Estimated by a model fitted to DFT

P63/mmc Ti3SiC2(0001) on Pn-3m Cu2O(111) / ML-estimated r2SCAN+rVV10 (remark: this method failed a lab check: work of separation) / separation work: 5.18 J/m2
copper(I) iodide (110) (F-43m)/barium titanate (210) (P4mm) stack / ML-estimated r2SCAN+rVV10 / separation work: 0.56 J/m2
P63/mmc Ti2InN(0001) on P21/c ZnAs2(010) / ML-estimated r2SCAN+rVV10 (remark: this method failed a lab check: work of separation) / separation work: 2.91 J/m2
titanium disilicide (001) (Cmcm)/platinum(II) sulfide (101) (P42/mmc) stack / ML-estimated r2SCAN+rVV10 (remark: this method failed a lab check: work of separation) / separation work: 2.06 J/m2
Pm-3m VIr3(100) on Pnma CaSnO3(001) / ML-estimated r2SCAN+rVV10 (remark: this method failed a lab check: work of separation) / separation work: 3.38 J/m2
Ta2Ni(110) (I4/mcm)/CuAl(10-1) (C2/m) stack / ML-estimated r2SCAN+rVV10 / separation work: 4.76 J/m2
platinum diselenide (0001) (P-3m1)/zirconium monosilicide (010) (Cmcm) stack / ML-estimated r2SCAN+rVV10 / separation work: 0.66 J/m2
Pm-3m YPd3(110) on R3c BiFeO3(11-20) / ML-estimated r2SCAN+rVV10 (remark: this method failed a lab check: work of separation) / separation work: 3.17 J/m2
TbHg(100) (Pm-3m)/erbium oxyselenide (01-11) (P-3m1) stack / ML-estimated r2SCAN+rVV10 (remark: this method failed a lab check: work of separation) / separation work: 1.89 J/m2
lutetium pyrosilicate (010) (C2/m)/praseodymium niobate (22-1) (C2/c) stack / ML-estimated r2SCAN+rVV10 / separation work: 1.44 J/m2
zirconium carbide (100) (Fm-3m)/strontium hydride (100) (Pnma) stack / ML-estimated r2SCAN+rVV10 (remark: this method failed a lab check: work of separation) / separation work: 1.27 J/m2
tantalum hemicarbide (0001) (P-3m1)/LaNi2(111) (Fd-3m) stack / ML-estimated r2SCAN+rVV10 / separation work: 3.35 J/m2
bismuth oxyselenide (101) (I4/mmm)/praseodymium bromide (11-20) (P63/m) stack / ML-estimated r2SCAN+rVV10 / separation work: 0.22 J/m2
SrPd2(110) (Fd-3m)/AlInN2(100) (Pmc21) [wurtzite (11-20)] stack / ML-estimated r2SCAN+rVV10 (remark: this method failed a lab check: work of separation) / separation work: 2.02 J/m2
I4/mmm MoSi2(101) on I4/mcm Co2B(211) / ML-estimated r2SCAN+rVV10 / separation work: 4.25 J/m2
Rh(111) on TiO2-ended BaTiO3(001) (cubic perovskite structure) / ML-estimated r2SCAN+rVV10 (remark: this method failed a lab check: a work of adhesion's change between two substrates) / ideal work of separation (W_sep): 1.78 J/m2
TbMg(111) (Pm-3m)/palladium silicide (0001) (P-62m) stack / ML-estimated r2SCAN+rVV10 / separation work: 3 J/m2
R-3m PtCoO2(0001) on R-3c CaCO3(10-11) / ML-estimated r2SCAN+rVV10 (remark: this method failed a lab check: work of separation) / separation work: 1.54 J/m2
Pm-3m LaMg(100) on F-43m GaAs(100) / ML-estimated r2SCAN+rVV10 (remark: this method failed a lab check: work of separation) / separation work: 3.34 J/m2
chromium dioxide (110) (P42/mnm)/zinc(0001) (P63/mmc) stack / ML-estimated r2SCAN+rVV10 / separation work: 1.48 J/m2
Hf5Ge3(10-11) (P63/mcm)/palladium(111) (Fm-3m) stack / ML-estimated r2SCAN+rVV10 / separation work: 4.49 J/m2
ditungsten carbide (010) (Pbcn)/palladium ditelluride (0001) (P-3m1) stack / ML-estimated r2SCAN+rVV10 / separation work: 2.44 J/m2
tin(110) (I41/amd)/NaInSe2(10-14) (R-3m) stack / ML-estimated r2SCAN+rVV10 (remark: this method failed a lab check: work of separation) / separation work: 0.44 J/m2
P21212 Pd7Se4(100) on Fm-3m Ag(111) / ML-estimated r2SCAN+rVV10 / separation work: 1.86 J/m2